Estimates for ideal, clean interfaces

At the surrogate r²SCAN+rVV10 level, a film of Ho(10-10) (P63/mmc) on Al4CO4(010) (Cmc21) (remark: this method failed a lab check: work of separation) shows a work of separation of 2.08 J/m². At the surrogate r²SCAN+rVV10 level, a film of Rb2TeCl6(110) (Fm-3m) on InP(110) (F-43m) shows a work of separation of 0.34 J/m². At the surrogate r²SCAN+rVV10 level, a film of BaTiO3(100) (Amm2) on InGaO3(0001) (P63/mmc) shows a work of separation of 1.21 J/m². According to surrogate r²SCAN+rVV10, a film of MgAu(111) (Pm-3m) on ScGe(010) (Cmcm) has a work of separation of 1.97 J/m². At the surrogate r²SCAN+rVV10 level, the Pt3Sn(111)/Nb2O5(100) (B-type pentoxide structure) interface (remark: this method failed a lab check: a work of adhesion's change between two substrates) shows a work of separation of 0.93 J/m². At the surrogate r²SCAN+rVV10 level, a film of TaGe2(10-10) (P6222) on Cr3C(001) (Pnma) shows a work of separation of 4.79 J/m². At the surrogate r²SCAN+rVV10 level, a film of CoAl(111) (Pm-3m) on BaTe(100) (Fm-3m) (remark: this method failed a lab check: work of separation) shows a work of separation of 1.38 J/m². According to surrogate r²SCAN+rVV10, a film of Pt2Ge3(100) (Pnma) on RuO2(100) (P42/mnm) has a work of separation of 2.07 J/m². At the surrogate r²SCAN+rVV10 level, a film of Mg3NF3(100) (Pm-3m) on CdSiAs2(101) (I-42d) shows a work of separation of 0.4 J/m². According to surrogate r²SCAN+rVV10, I4/mmm HfH2(101) on C2/m BiSe2(100) (remark: this method failed a lab check: work of separation) has a work of separation of 1.8 J/m². At the surrogate r²SCAN+rVV10 level, a film of ThS2(001) (Pnma) on BaMg2Sb2(0001) (P-3m1) shows a work of separation of 0.9 J/m². At the surrogate r²SCAN+rVV10 level, the Cu(001)/HfC(001) (rock salt structure) interface (remark: this method has passed no lab check, and failed one on pairs that react) shows a work of separation of 2.49 J/m². At the surrogate r²SCAN+rVV10 level, a film of InAs(110) (F-43m) on ZrO2(100) (P42/nmc) shows a work of separation of 0.73 J/m². At the surrogate r²SCAN+rVV10 level, a film of Nd(0001) (P63/mmc) on MgB2(10-10) (P6/mmm) shows a work of separation of 3.57 J/m². At the surrogate r²SCAN+rVV10 level, a film of InGaO3(10-12) (P63/mmc) on Y2GeO5(10-1) (C2/c) shows a work of separation of 1.58 J/m². At the surrogate r²SCAN+rVV10 level, P6/mmm ZrB2(0001) on 6H SiC(0001)B (remark: this method failed a lab check: work of separation) shows a work of separation of 6.19 J/m².